| Compound | Space group | System | Method | Tunnelling percent of conductivity |
|---|---|---|---|---|
| ScIn2Br8 | Pnnm, no. 58 | temperature: 300 K | ML-r²SCAN+U+rVV10 | 29 |